- Ca2N–SnS2 monolayer interface: ML-r²SCAN+rVV10 unrelaxed W_sep 2.9 J/m^2
- monolayer Sb2Te3 on Ni(100): ML-r²SCAN+rVV10 unrelaxed W_sep 2.7 J/m^2
- monolayer phosphorene on As(01-12): ML-r²SCAN+rVV10 unrelaxed W_sep 0.4 J/m^2
- TaN (110)–SnS2 monolayer interface: ML-r²SCAN+rVV10 unrelaxed W_sep 6.6 J/m^2
- Mg (0001)–PdSe2 monolayer interface: ML-r²SCAN+rVV10 unrelaxed W_sep 3.4 J/m^2
- W (100)–arsenene monolayer interface: ML-r²SCAN+rVV10 unrelaxed W_sep 5.2 J/m^2
- Au (100)–BiOCl monolayer interface: ML-r²SCAN+rVV10 unrelaxed W_sep 0.4 J/m^2
- Al (111)–ZrSe3 monolayer interface: ML-r²SCAN+rVV10 unrelaxed W_sep 1.0 J/m^2
- ZrSiS–α-In2Se3 monolayer (tetrahedral In down) interface: ML-r²SCAN+rVV10 unrelaxed W_sep 0.3 J/m^2
- AuAl2 (111)–GaTe monolayer interface: ML-r²SCAN+rVV10 unrelaxed W_sep 0.4 J/m^2
- NiSi2 (111)–antimonene monolayer interface: ML-r²SCAN+rVV10 unrelaxed W_sep 0.8 J/m^2
- Rh (100)–HfS2 monolayer interface: ML-r²SCAN+rVV10 unrelaxed W_sep 2.0 J/m^2
- monolayer Bi2Te3 on Ta2Se: ML-r²SCAN+rVV10 unrelaxed W_sep 0.3 J/m^2
- PtTe–GaSe monolayer interface: ML-r²SCAN+rVV10 unrelaxed W_sep 0.3 J/m^2
- monolayer SnSe2 on Au(100): ML-r²SCAN+rVV10 unrelaxed W_sep 1.0 J/m^2
- As (0001)–phosphorene monolayer interface: ML-r²SCAN+rVV10 unrelaxed W_sep 0.3 J/m^2